Estimates for ideal, clean interfaces

estimated r2SCAN+rVV10 gives VB(111) with a Ce(001) overlayer (remark: this method has passed no lab check, and failed one on pairs that react) an ideal work of separation of 3.33 J/m².